crystal & space group & case & theory & remark & result \\
\hline
In7Cu16Ge9Te31 & C2/m & - & ML-r²SCAN+rVV10 & - & shear modulus 20.1 GPa \\
Hf7P13Te38S42 glass & - & - & ML-r²SCAN+rVV10 & a learned potential made the glass & formation energy -0.19 eV/atom \\
C12H28O4P2S4 & P-1, No. 2 & - & ML-r²SCAN+rVV10 & - & hole mass 8.0 m_e \\
AgMg (110) on a B-terminated Mo2B (001) substrate & - & - & ML-r²SCAN+rVV10 & this method failed a lab check & work of separation 2.54 J/m² \\
Pd2Ga on diamond (110) & - & - & ML-r²SCAN with HSE06 band edges & this method failed a lab check & electron barrier 4.09 eV \\
SrLa2YbMn3O10 & I-4, No. 82 & - & ML-HSE06 & - & estimated band gap 0.33 eV \\
PbCa2O4 & Pbam & (111) surface & ML-r2SCAN & - & ionization potential 5.13 eV \\
AuTiGa2 & P4/mmm, No. 123 & - & ML-r2SCAN & - & plasma frequency 4.78 eV \\
Ra4Eu2V2Bi2O15 & C2/m, No. 12 & - & ML-r2SCAN & - & estimated band gap 0.43 eV \\
ordered Mg0.6Zn0.4O & Cmc21, No. 36 & neutral vacancy on the O sublattice (V_O), O-rich & ML-HSE06 & - & defect formation energy 4.83 eV \\
Ba55Ga8Te18Se19 glass & - & - & ML-r²SCAN with HSE06's shift & a learned potential made the glass; this method failed a lab check & estimated Tauc gap 2.04 eV \\
PbSn3O8 & P2, No. 3 & carriers: both & ML-HSE06 with spin-orbit coupling where it matters, over all directions & - & mean electron mass 0.219 electron masses \\